Task: estimate the ML-r2SCAN meta-GGA result for monoclinic lithium neodymium tetraphosphate(311̄) surface (C2/c, No. 15).
Answer: r2SCAN-calculated nitrogen adsorption energy ΔE_N 2.31 eV